Estimated by a model fitted to DFT

compound & space group & case & method & remark & result \\
\hline
In2O3 & Ia-3 & Mn_i in charge state 0, bixbyite & ML-estimated r2SCAN & - & rate-limiting migration barrier 0.73 eV \\
bixbyite Y2O3 & - & vacancy on the O sublattice immediately neighbouring Be substituting for Y & ML-predicted HSE06 & shallow levels aren't counted & energy of the -1/-3 transition above the valence band top 5.45 eV \\
diamond-cubic Ge & Fd-3m & Al on Ge's site next to interstitial N & surrogate HSE06 & - & binding energy (attraction positive) for Al_Ge(-1) + N_i(0) → Al_Ge–N_i(-1) 0.61 eV \\
beta-Ga2O3 & C2/m & single Y atom replacing Ga immediately neighbouring Re on the Ga sublattice & estimated HSE06 & - & pair binding energy (Re_Ga(+2) + Y_Ga(0) → Re_Ga–Y_Ga(+2)) 0.06 eV \\
SiC & - & interstitial As, q = -1, 4H & estimated r2SCAN & - & migration barrier 1.89 eV \\
diamond cubic Si & Fd-3m & complex of nitrogen on the silicon site and a manganese interstitial & estimated HSE06 & - & binding energy (Fermi level at the valence band's top) 0.99 eV \\
wurtzite BeO & - & nearest-neighbor pair of interstitial nitrogen and chlorine at an oxygen site & ML-estimated HSE06 & - & defect-pair binding energy for Cl_O(+1) + N_i(0) → Cl_O–N_i(+1) 0.29 eV \\
zinc-blende GaP & - & Br on P's site next to interstitial H & ML-predicted HSE06 & - & Fermi-level-dependent binding energy at the valence band's top -0.72 eV \\